Surrogate-model predictions

{"compound": "zinc-blende gallium arsenide", "space_group": "F-43m, cubic", "system": "substitutional B on the Ga site adjacent to a vanadium interstitial defect", "method": "surrogate DFT-HSE06", "binding energy (positive if they attract) (Fermi level at the valence band's top) [eV]": 0.17}
{"compound": "monoclinic HZO", "space_group": "Pc, monoclinic", "system": "substitutional Ba on the Zr site adjacent to an O interstitial (Ba(Zr)–O(i)), an ordered alloy", "method": "ML-predicted DFT-HSE06", "binding energy (positive if they attract) (Ba_Zr(0) + O_i(+2) → Ba_Zr–O_i(+2)) [eV]": 1.37}
{"compound": "bixbyite indium oxide", "system": "substitutional Be on the In site adjacent to a vanadium interstitial defect", "method": "surrogate DFT-HSE06", "binding energy (positive if they attract) (between neutral defects) [eV]": 3.14}
{"compound": "4H-silicon carbide", "system": "substitutional B on the C site adjacent to a Mn interstitial defect (B(C)–Mn(i))", "method": "ML-predicted DFT-HSE06", "binding energy (positive if they attract) (B_C(-1) + Mn_i(0) → B_C–Mn_i(-1)) [eV]": 0.4}
{"compound": "rutile tin dioxide", "system": "substitutional Ca on the Sn site adjacent to a F interstitial defect (Ca(Sn)–F(i))", "method": "ML-DFT-HSE06", "binding energy (positive if they attract) (between neutral defects) [eV]": 1.34}
{"compound": "diamond cubic Si", "space_group": "Fd-3m", "system": "Ge on Si's site next to interstitial vanadium (V, which isn't a vacancy)", "method": "ML-estimated DFT-HSE06", "binding energy (positive if they attract) (Ge_Si(0) + vanadium_i(+2) → Ge_Si–vanadium_i(+2)) [eV]": 0.01}
{"compound": "rhombohedral lanthanum aluminate", "space_group": "R-3c, rhombohedral", "system": "substitutional Mg on the Al site adjacent to substitutional Re on the Al site (Mg(Al)–Re(Al))", "method": "estimated DFT-HSE06", "binding energy (positive if they attract) (Mg_Al(-1) + Re_Al(+2) → Mg_Al–Re_Al(+1)) [eV]": 0.41}
{"compound": "wurtzite zinc oxide", "system": "substitutional S on the O site adjacent to substitutional Sn on the Zn site (S(O)–Sn(Zn))", "method": "ML-estimated DFT-HSE06", "binding energy (positive if they attract) (S_O(0) + Sn_Zn(+1) + e⁻ → S_O–Sn_Zn(0)) [eV]": -0.01}
{"compound": "θ-alumina", "system": "substitutional Li on the Al site adjacent to a missing O atom (Li(Al)–V(O))", "method": "ML-predicted DFT-HSE06", "binding energy (positive if they attract) (between neutral defects) [eV]": 7.16}
{"compound": "cubic calcium fluoride", "space_group": "Fm-3m, cubic", "system": "substitutional N on the F site adjacent to substitutional Y on the Ca site (N(F)–Y(Ca))", "method": "ML-DFT-HSE06", "binding energy (positive if they attract) (N_F(+1) + Y_Ca(+1) → N_F–Y_Ca(+2)) [eV]": -0.43}
{"compound": "β-gallium oxide", "system": "substitutional Al on the Ga site adjacent to substitutional Mo on the Ga site (Al(Ga)–Mo(Ga))", "method": "surrogate DFT-HSE06", "binding energy (positive if they attract) (Fermi level at mid-gap) [eV]": -0.02}
{"compound": "hexagonal germanium dioxide", "system": "K interstitial defect adjacent to a Li interstitial defect (K(i)–Li(i))", "method": "ML-estimated DFT-HSE06", "binding energy (positive if they attract) (K_i(+1) + Li_i(+1) → K_i–Li_i(+2)) [eV]": -0.51}
{"compound": "monoclinic IGZO", "space_group": "P2/m, monoclinic", "system": "substitutional Ba on the Ga site adjacent to substitutional Na on the Ga site (Ba(Ga)–Na(Ga)), an ordered alloy", "method": "ML-predicted DFT-HSE06", "binding energy (positive if they attract) (Ba_Ga(+1) + Na_Ga(-1) → Ba_Ga–Na_Ga(0)) [eV]": 1.17}
{"compound": "cubic BAs", "space_group": "F-43m", "system": "B on As's site next to Sr on B's site", "method": "ML-DFT-HSE06", "binding energy (positive if they attract) (B_As(0) + Sr_B(+1) → B_As–Sr_B(+1)) [eV]": 2.24}
{"compound": "molybdenite (molybdenum disulfide)", "space_group": "P6_3/mmc, hexagonal", "system": "substitutional Li on the Mo site adjacent to substitutional P on the Mo site (Li(Mo)–P(Mo))", "method": "estimated DFT-HSE06", "binding energy (positive if they attract) (Li_Mo(0) + P_Mo(0) → Li_Mo–P_Mo(0)) [eV]": 0.99}
{"compound": "cubic zinc telluride", "space_group": "F-43m, cubic", "system": "substitutional Cl on the Te site adjacent to substitutional Mn on the Zn site (Cl(Te)–Mn(Zn))", "method": "surrogate DFT-HSE06", "binding energy (positive if they attract) (between neutral defects) [eV]": 1.78}
{"compound": "α-gallium nitride", "system": "substitutional Cd on the Ga site adjacent to substitutional Si on the N site (Cd(Ga)–Si(N))", "method": "ML-estimated DFT-HSE06", "binding energy (positive if they attract) (between neutral defects) [eV]": 1.59}
{"compound": "beta-silicon nitride", "space_group": "P6_3/m, hexagonal", "system": "substitutional C on the Si site adjacent to substitutional Mg on the Si site (C(Si)–Mg(Si))", "method": "ML-DFT-HSE06", "binding energy (positive if they attract) (C_Si(0) + Mg_Si(-1) → C_Si–Mg_Si(-1)) [eV]": 1.2}
{"compound": "germanium-I", "system": "Cl interstitial defect adjacent to an O interstitial defect (Cl(i)–O(i))", "method": "ML-estimated DFT-HSE06", "binding energy (positive if they attract) (Fermi level at mid-gap) [eV]": 0.62}
{"compound": "wurtzite AlN", "space_group": "P63mc", "system": "O on N's site next to interstitial O", "method": "ML-DFT-HSE06", "binding energy (positive if they attract) (Fermi level at the conduction band's bottom) [eV]": 1.71}
{"compound": "α-quartz SiO2", "space_group": "P3221", "system": "Ca on Si's site next to Sc on Si's site", "method": "estimated DFT-HSE06", "binding energy (positive if they attract) (Ca_Si(-2) + Sc_Si(-1) → Ca_Si–Sc_Si(-3)) [eV]": -1.71}
{"compound": "cubic diamond (carbon)", "system": "Al on a lattice site adjacent to Te on a lattice site (Al(C)–Te(C))", "method": "ML-estimated DFT-HSE06", "binding energy (positive if they attract) (Fermi level at mid-gap) [eV]": 2.43}
{"compound": "zinc-blende SiGe", "space_group": "F-43m", "system": "As on Si's site next to Be on Si's site, an ordered alloy", "method": "estimated DFT-HSE06", "binding energy (positive if they attract) (As_Si(+1) + Be_Si(-2) → As_Si–Be_Si(-1)) [eV]": 0.58}
{"compound": "2H-tungsten disulfide", "system": "substitutional As on the W site adjacent to substitutional N on the S site (As(W)–N(S))", "method": "ML-predicted DFT-HSE06", "binding energy (positive if they attract) (As_W(-1) + N_S(0) → As_W–N_S(-1)) [eV]": 0.06}